- cubic Cu4SnZn [F-43m]: ML-r2SCAN meta-GGA spin-orbit-corrected cohesive energy E_coh 3.3 eV atom⁻¹
- BiSbN [P-4m2]: ML-r²SCAN+rVV10 spin-orbit-corrected cohesive energy E_coh 3.0 eV atom⁻¹
- tetragonal NbW2Ir [I-4m2]: ML-r2SCAN meta-GGA spin-orbit-corrected cohesive energy E_coh 7.2 eV atom⁻¹
- monoclinic Y2Au3As5 [C2/m]: ML-r2SCAN meta-GGA spin-orbit-corrected cohesive energy E_coh 4.0 eV atom⁻¹
- triclinic Li2SrCr2Se5 [P1]: ML-r²SCAN+rVV10 spin-orbit-corrected cohesive energy E_coh 3.8 eV atom⁻¹
- monoclinic La2Pt2Ge [C2/c]: ML-r2SCAN meta-GGA spin-orbit-corrected cohesive energy E_coh 5.5 eV atom⁻¹
- orthorhombic Y2Si5Sn2As2 [Ibam]: ML-r2SCAN meta-GGA spin-orbit-corrected cohesive energy E_coh 4.3 eV atom⁻¹
- tetragonal Ti2Pd3Au [P4mm]: ML-r2SCAN meta-GGA spin-orbit-corrected cohesive energy E_coh 4.9 eV atom⁻¹